Estimated by a model fitted to DFT

{"formula": "Ti2O3(11-20)/SrGa4(101) interface", "xc": "ML-estimated r2SCAN+rVV10", "W_sep [J/m²]": 1}
{"formula": "Ir(001) on top of RuO2(101)", "xc": "ML-estimated r2SCAN+rVV10", "remark": "this method has passed no lab check, and failed one on pairs that react", "W_sep [J/m²]": 3.1}
{"formula": "YGe(001)/VRh3(100) interface", "xc": "ML-estimated r2SCAN+rVV10", "W_sep [J/m²]": 3.3}
{"formula": "Cu(100)/GaO2H(100) interface", "xc": "ML-estimated r2SCAN+rVV10", "remark": "this method failed a lab check: work of separation", "W_sep [J/m²]": 0.7}
{"formula": "P42/mnm GeO2(100) on Pnma GaO2H(100)", "xc": "ML-estimated r2SCAN+rVV10", "W_sep [J/m²]": 2}
{"formula": "Pm-3m LaMg(100) on Fm-3m Co2MnSi(111)", "xc": "ML-estimated r2SCAN+rVV10", "W_sep [J/m²]": 3.2}
{"formula": "MnIr(110)/AgScSe2(10-12) interface", "xc": "ML-estimated r2SCAN+rVV10", "remark": "this method failed a lab check: work of separation", "W_sep [J/m²]": 2.1}
{"formula": "RuAl(100)/SrBiO3(10-1) interface", "xc": "ML-estimated r2SCAN+rVV10", "remark": "this method failed a lab check: work of separation", "W_sep [J/m²]": 3.2}
{"formula": "Fe(110)/Zr(0001) interface", "xc": "ML-estimated r2SCAN+rVV10", "W_sep [J/m²]": 4.4}
{"formula": "Sc(0001) on top of layered boron nitride-type BN(0001)", "xc": "ML-estimated r2SCAN+rVV10", "remark": "this method failed its lab check", "W_sep [J/m²]": 0.4}
{"formula": "TiAl3(101)/TaIrTe4(001) interface", "xc": "ML-estimated r2SCAN+rVV10", "W_sep [J/m²]": 1.1}
{"formula": "Hf(0001)/RbSmO2(0001) interface", "xc": "ML-estimated r2SCAN+rVV10", "remark": "this method failed a lab check: work of separation", "W_sep [J/m²]": 0.4}
{"formula": "Y2C(0001)/CdP2(100) interface", "xc": "ML-estimated r2SCAN+rVV10", "remark": "this method failed a lab check: work of separation", "W_sep [J/m²]": 1.8}
{"formula": "InTe(100)/YF3(010) interface", "xc": "ML-estimated r2SCAN+rVV10", "remark": "this method failed a lab check: work of separation", "W_sep [J/m²]": 0.3}
{"formula": "NiF2(100)/CaO2(001) interface", "xc": "ML-estimated r2SCAN+rVV10", "W_sep [J/m²]": 0.6}
{"formula": "TiAl(001)/AgGaSe2(110) interface", "xc": "ML-estimated r2SCAN+rVV10", "remark": "this method failed a lab check: work of separation", "W_sep [J/m²]": 3}
{"formula": "CaHI(001)/AgCuS(010) interface", "xc": "ML-estimated r2SCAN+rVV10", "W_sep [J/m²]": 0.3}
{"formula": "I4/mmm NbPd3(001) on I41/amd In2S3(001)", "xc": "ML-estimated r2SCAN+rVV10", "remark": "this method failed a lab check: work of separation", "W_sep [J/m²]": 2.2}
{"formula": "Lu(10-10)/LaCd(110) interface", "xc": "ML-estimated r2SCAN+rVV10", "W_sep [J/m²]": 2}
{"formula": "TaO2(100)/Co2MnAl(100) interface", "xc": "ML-estimated r2SCAN+rVV10", "W_sep [J/m²]": 2.3}
{"formula": "Tm(0001)/SrHBr(001) interface", "xc": "ML-estimated r2SCAN+rVV10", "remark": "this method failed a lab check: work of separation", "W_sep [J/m²]": 0.7}
{"formula": "Ca(110)/Bi2Te3(0001) interface", "xc": "ML-estimated r2SCAN+rVV10", "remark": "this method failed a lab check: work of separation", "W_sep [J/m²]": 2.3}
{"formula": "Co2MnSi(111)/BiOBr(001) interface", "xc": "ML-estimated r2SCAN+rVV10", "remark": "this method failed a lab check: work of separation", "W_sep [J/m²]": 0.6}
{"formula": "Tl(0001) on top of ScPO4(100)", "xc": "ML-estimated r2SCAN+rVV10", "remark": "this method failed a lab check: a work of adhesion's change between two substrates", "W_sep [J/m²]": 0.4}
{"formula": "hexagonal La(0001)/Ti6Ge5(010) interface", "xc": "ML-estimated r2SCAN+rVV10", "W_sep [J/m²]": 2.7}
{"formula": "TaNi2(001)/VN(100) interface", "xc": "ML-estimated r2SCAN+rVV10", "W_sep [J/m²]": 3.1}
{"formula": "Nb3Au(110)/InP(110) interface", "xc": "ML-estimated r2SCAN+rVV10", "remark": "this method failed a lab check: work of separation", "W_sep [J/m²]": 3.2}
{"formula": "Im-3m Mo(111) on I4/mmm Bi2O2Te(101)", "xc": "ML-estimated r2SCAN+rVV10", "remark": "this method failed a lab check: work of separation", "W_sep [J/m²]": 2.6}
{"formula": "P6/mmm NbAu2(11-20) on Fm-3m SrO(100)", "xc": "ML-estimated r2SCAN+rVV10", "remark": "this method failed a lab check: work of separation", "W_sep [J/m²]": 1.4}
{"formula": "Fm-3m Ca(110) on Pm-3m MgAg(110)", "xc": "ML-estimated r2SCAN+rVV10", "W_sep [J/m²]": 1.4}
{"formula": "BaAg2(011)/TbHg(111) interface", "xc": "ML-estimated r2SCAN+rVV10", "W_sep [J/m²]": 1.5}
{"formula": "Ge2Sb2Te5(0001)/hexagonal CdS(0001)B interface", "xc": "ML-estimated r2SCAN+rVV10", "W_sep [J/m²]": 0.4}